ML-r2SCAN with HSE06's shift gives amorphous Mo92Ta8 oxide (remark: a learned potential made the glass; this method failed a lab check) an estimated Tauc band gap of 3.89 eV.

ML-r2SCAN+rVV10 predicts that SrCl2 (Pm) (remark: without LO-TO splitting) has a highest optical phonon frequency at Γ of 221 cm⁻¹.

ML-r2SCAN gives VFePt2 (P4/mmm) a free-carrier plasma frequency of 4.17 eV.

ML-r2SCAN+rVV10 predicts that Bi₃Sn₃Sb₄Se₁₁ (I4mm) has an estimated energy band gap of 0.00 eV.

ML-r2SCAN+U predicts that FeAsO₄ (P2₁/c) (temperature: 300 K) has a lattice thermal conductivity κ_l in the absence of isotopic disorder of 4.1 W/mK.

ML-r2SCAN+rVV10 gives the KCl(110)/InGaAs₂(100) [zincblende (110)] interface, coincidence cell 2 (remark: this method failed a lab check) an interface separation energy of 0.44 J/m^2.

ML-r2SCAN+rVV10 gives GdGe₂₆Si₂₆P (R3m) a bulk modulus of 84 GPa.

ML-r2SCAN+rVV10 with HSE06 band edges gives Y₂Ti₂O₇(110) with a Pt(111) overlayer, coincidence cell 2 (remark: this method failed a lab check) an n-type Schottky barrier height of 1.47 eV.

ML-r2SCAN+rVV10 gives amorphous bismuth zirconium germanium oxide (Bi₀.₆₃Zr₀.₂₉Ge₀.₀₈O₁.₆₈₅) (remark: a learned potential made the glass) an energy of formation ΔE_f of -2.10 eV per atom.

ML-DD-RSH-CAM with spin-orbit coupling gives Sm₂Sr₃As₄ (C2/c) (remark: 4f levels left out) an estimated energy band gap of 1.08 eV.

ML-r2SCAN+rVV10 gives the PdSi(101)/InP(111)A interface, coincidence cell 2 (remark: this method failed a lab check) an interface separation energy of 1.71 J/m^2.

ML-r2SCAN predicts that PdCu₂F₆ (C2/c) has an electron effective mass of 5.6 m_e.

ML-r2SCAN+rVV10 predicts that the SrN₆(011)/NbIr(110) interface (remark: this method failed a lab check) has an interface separation energy of 2.26 J/m^2.

ML-r2SCAN+rVV10 gives Cu3Au(111) on LiF(001) (rock salt structure) (remark: this method failed a lab check) a work of interfacial separation per unit area of 0.37 J/m^2.

ML-r2SCAN predicts that a (2 0 1)-oriented surface of Al₂PrGe (Pnma) has a workfunction of 3.79 eV.

ML-HSE06 with spin–orbit coupling gives In0.25Al0.75As/AlAs on In0.5Al0.5As0.625P0.375(110) (remark: this method failed a lab check) a conduction-band offset (AlAs minus In₀.₂₅Al₀.₇₅As) of -0.11 eV.

ML-r2SCAN gives the (010) surface of AsCu3S4 (Pmn21) a r²SCAN ΔE_ads(H) of 0.18 eV.

ML-HSE06 predicts that CeBaCl₆ (C2/c) has an estimated energy band gap of 3.02 eV.

ML-HSEsol gives ordered Ba₀.₂Sr₀.₈O (P4/n) a total (electronic + ionic) dielectric constant of 22.7.

ML-r2SCAN+rVV10 with HSE06 band edges predicts that P(010) with a Pd(111) overlayer (remark: this method failed a lab check) has an n-type Schottky barrier height of 0.27 eV.

ML-r2SCAN predicts that Co₃Pd₂ (I4/mmm) has an estimated energy band gap of 0.00 eV.

ML-RPBE predicts that a (0001)-oriented surface of W₄Ge₈N₁₆F (P6₃/mmc) has a H adsorption energy (RPBE) of -0.17 eV.

ML-HSE06 with spin–orbit coupling predicts that an AlAs₀.₅₆₂₅Sb₀.₄₃₇₅/In₀.₁₈₇₅Al₀.₂₅Ga₀.₅₆₂₅As₀.₄₃₇₅P₀.₅₆₂₅ heterostructure grown on GaP(001) (remark: this method failed a lab check) has a valence-band offset (AlAs₀.₅₆₂₅Sb₀.₄₃₇₅ minus In₀.₁₈₇₅Al₀.₂₅Ga₀.₅₆₂₅As₀.₄₃₇₅P₀.₅₆₂₅) of 0.61 eV.

ML-r2SCAN+rVV10 gives the Co(0001)/SnO₂(100) interface (remark: this method failed a lab check) a work of interfacial separation per unit area of 1.95 J/m^2.